Compound; Space group; Theory; Remark; Result
rhombohedral C5LaNb2W2; R-3, no. 148; ML-r2SCAN meta-GGA; -; shear modulus 151 GPa
β-Ga2O3(010)–Cu interface; -; ML-r2SCAN meta-GGA; -; interfacial energy 2.1 J/m2
hexagonal AgAl2CuO4; P-6m2, no. 187; ML-r2SCAN meta-GGA; -; ε_inf 5.5
glassy Te-Ge-S-As-La (30 at.% Ge, 17 at.% S, 11 at.% As and 6 at.% La, balance Te); -; ML-r²SCAN+D3; a learned potential made the glass; formation energy per atom -0.1 eV atom⁻¹